Estimated by a model fitted to DFT

cuprite Cu2O, C interstitial carrying total charge -2 / ML-predicted r2SCAN / energy barrier for diffusion (excluding formation): 1.23 eV
wurtzite AlN, nearest-neighbour configuration of substitutional C on the N site and Te at a site normally held by N / ML-HSE06 (remark: shallow levels aren't counted) / (+1/0) level measured from the valence band maximum: 1.7 eV